Within ML-r2SCAN+rVV10, I4/mcm Ta5Si3(110) on I4/mmm Sr4As2O(001) is found to have a minimum distance across the interface d_min of 2.68 Å.